Machine-learning estimates, not calculations

P212121 ZnO2H2(010) on R-3m B(10-11) by ML-r2SCAN+rVV10 -> ideal work of separation (W_sep) 3.35 J/m^2
film of TiW(100) [bcc (100)] on wurtzite CuI(11-20) by ML-r2SCAN+rVV10 (remark: this method failed a lab check: work of separation) -> ideal work of separation (W_sep) 1.83 J/m^2
film of Pa(110) on YPt₂(111) by ML-r2SCAN+rVV10 -> ideal work of separation (W_sep) 4.6 J/m^2
film of VRh₃(111) on ScB₂(11-20) by ML-r2SCAN+rVV10 -> ideal work of separation (W_sep) 4.45 J/m^2
film of SrMg(111) on Pd₄S(001) by ML-r2SCAN+rVV10 -> ideal work of separation (W_sep) 3.36 J/m^2
P4/nmm LaSF(001) on Fm-3m Li3Sb(100) by ML-r2SCAN+rVV10 -> ideal work of separation (W_sep) 0.85 J/m^2
film of Mo₃Si(100) on In₂Ge₂O₇(010) by ML-r2SCAN+rVV10 (remark: this method failed a lab check: work of separation) -> ideal work of separation (W_sep) 2.28 J/m^2
film of Nb₃Al₂C(110) on KHoS₂(0001) by ML-r2SCAN+rVV10 (remark: this method failed a lab check: work of separation) -> ideal work of separation (W_sep) 0.71 J/m^2
film of Zr₂Ni(101) on MgAg(100) by ML-r2SCAN+rVV10 -> ideal work of separation (W_sep) 2.74 J/m^2
film of Ti₃InN(100) on TiRu(110) by ML-r2SCAN+rVV10 -> ideal work of separation (W_sep) 4.03 J/m^2
Pm-3m VTc(110) on P21/c ZrO2(11-1) by ML-r2SCAN+rVV10 (remark: this method failed a lab check: work of separation) -> ideal work of separation (W_sep) 2.18 J/m^2
film of Mo₃Ga(110) on IrAs₃(110) by ML-r2SCAN+rVV10 (remark: this method failed a lab check: work of separation) -> ideal work of separation (W_sep) 3.81 J/m^2
Fm-3m Th(110) on Pm-3m SrMg(100) by ML-r2SCAN+rVV10 -> ideal work of separation (W_sep) 1.57 J/m^2
film of tetragonal YSi₂(101) on Na(110) by ML-r2SCAN+rVV10 -> ideal work of separation (W_sep) 1.14 J/m^2
P42/mnm SnO2(100) on P-3m1 Er2O2Se(0001) by ML-r2SCAN+rVV10 -> ideal work of separation (W_sep) 1.5 J/m^2
P4/mmm CuAu(101) on I4/mcm Co2B(110) by ML-r2SCAN+rVV10 -> ideal work of separation (W_sep) 3.44 J/m^2
Im-3m W(111) on I4/mcm Zr2Ni(110) by ML-r2SCAN+rVV10 -> ideal work of separation (W_sep) 4.55 J/m^2
film of CoAl(100) on TaMoN(001) by ML-r2SCAN+rVV10 -> ideal work of separation (W_sep) 3.65 J/m^2
film of TaRuSb(110) on TiPtGe(110) by ML-r2SCAN+rVV10 -> ideal work of separation (W_sep) 4.56 J/m^2
film of TiGa₃(001) on BaCO₃(101) by ML-r2SCAN+rVV10 (remark: this method failed a lab check: work of separation) -> ideal work of separation (W_sep) 0.74 J/m^2
film of TiW(111) [bcc (111)] on Zr₃Al₃C₅(0001) by ML-r2SCAN+rVV10 -> ideal work of separation (W_sep) 3.27 J/m^2
film of LiF(100) on AgInO₂(01-12) by ML-r2SCAN+rVV10 -> ideal work of separation (W_sep) 0.57 J/m^2
film of TlAgTe(101) on SnO₂(101) by ML-r2SCAN+rVV10 -> ideal work of separation (W_sep) 0.9 J/m^2
film of β-Co(100) on HfC(100) by ML-r2SCAN+rVV10 -> ideal work of separation (W_sep) 2.99 J/m^2
film of Sr(111) on Al₂O₃(01−12) (corundum structure) by ML-r2SCAN+rVV10 (remark: this method failed a lab check: a work of adhesion's change between two substrates) -> separation work 1.02 J/m^2
film of Zr₂Ni(211) on Co₂AlSi₂(11-20) by ML-r2SCAN+rVV10 -> ideal work of separation (W_sep) 3.7 J/m^2
film of HoHg(111) on PdHg(110) by ML-r2SCAN+rVV10 -> ideal work of separation (W_sep) 2.45 J/m^2
Pm-3m Ni3Si(110) on Fddd TiGe2(010) by ML-r2SCAN+rVV10 -> ideal work of separation (W_sep) 3.74 J/m^2
film of IrO₂(110) on BP(110) by ML-r2SCAN+rVV10 (remark: this method failed a lab check: work of separation) -> ideal work of separation (W_sep) 2.23 J/m^2
film of ZrNi₃(10-10) on Mg₂Si(111) by ML-r2SCAN+rVV10 (remark: this method failed a lab check: work of separation) -> ideal work of separation (W_sep) 2.31 J/m^2
film of SmRh(111) on WN(0001) by ML-r2SCAN+rVV10 -> ideal work of separation (W_sep) 4.66 J/m^2
film of YPt₃(110) on Zr₃Te(110) by ML-r2SCAN+rVV10 -> ideal work of separation (W_sep) 5.86 J/m^2